# Output of a DFT surrogate for materials that may not exist

[ML-DD-r2SCANH with spin-orbit coupling] BiCuS2 in Pm, #6: estimated energy band gap = 0.75 eV
[ML-DD-r2SCANH] LiSmTe2 in R-3m, #166 (remark: 4f levels left out): estimated energy band gap = 1.66 eV
[ML-hybrid DFT (HSE06)] K8Ba7Yb7GeH45 in Amm2, #38: estimated energy band gap = 1.88 eV
[ML-hybrid DFT (HSE06)] K2Ni2Mo3Se12 in P2_13, #198: estimated energy band gap = 1.59 eV
[ML-evGW0] YGaS2 in R-3m: estimated energy band gap = 2.14 eV
[ML-hybrid DFT (HSE06)] LiTl2Al3F12 in R-3m, #166: estimated energy band gap = 7.03 eV
[ML-hybrid DFT (HSE06)] CuCoCrO4 in P2_1, #4: estimated energy band gap = 2.40 eV
[ML-hybrid DFT (HSE06)] Ca2Mg3BCN3 in R-3, #148: estimated energy band gap = 2.25 eV
[ML-DD-r2SCANH with spin-orbit coupling] Ta2BiSb6IrO17 in P-1, #2: estimated energy band gap = 2.53 eV
[ML-hybrid DFT (HSE06)] Sb2Mo3PtAu2 in Cm, #8: estimated energy band gap = 0.00 eV
[ML-DD-r2SCANH with spin-orbit coupling] Ca3Ni3Ge2O10 in P-3m1, #164: estimated energy band gap = 5.20 eV
[ML-hybrid DFT (HSE06)] In2NpBr4F2 in C2/m: estimated energy band gap = 2.45 eV
[ML-HSE06+D3] CuHgAlTe3 in C222_1, #20: estimated energy band gap = 1.34 eV
[ML-hybrid DFT (HSE06)] SnGe2O5 in P-1: estimated energy band gap = 2.87 eV
[ML-hybrid DFT (HSE06)] NaSrPS4 in P2_1/m, #11: estimated energy band gap = 3.54 eV
[ML-hybrid DFT (HSE06)] Li2H6IrSe in R3m, #160: estimated energy band gap = 3.15 eV
[ML-hybrid DFT (HSE06)] ordered Y2Mo0.5W0.5O6 in I4_1/acd, #142: estimated energy band gap = 3.73 eV
[ML-GW (G0W0 from HSE06)] BaMo2IrO9 in P-43m, #215: estimated energy band gap = 2.39 eV
[ML-hybrid DFT (HSE06)] ordered Sr1.5Ca0.5GeO3 in F-43m, #216: estimated energy band gap = 3.31 eV
[ML-hybrid DFT (HSE06)] NaCdMoF6 in P-31c: estimated energy band gap = 3.40 eV
[ML-hybrid DFT (HSE06)] Cs2CaPuS6I6Cl7 in P1: estimated energy band gap = 1.96 eV
[ML-hybrid DFT (HSE06)] Cd2SbN3 in Cmc21: estimated energy band gap = 0.84 eV
[ML-G0W0 with spin-orbit coupling] PoTeSe in P2_12_12_1, #19: estimated energy band gap = 0.58 eV
[ML-DD-r2SCANH with spin-orbit coupling] NaMnGa2AgTe3 in P3m1, #156: estimated energy band gap = 0.77 eV